Surrogate-model predictions

formula; method; remark; W_sep [J/m^2]
Ba(110)/TaC(001); ML-predicted r2SCAN+rVV10; this method has passed no lab check, and failed one on pairs that react; 1.35
Pd(111)/YSi(010); ML-predicted r2SCAN+rVV10; this method has passed no lab check, and failed one on pairs that react; 3.59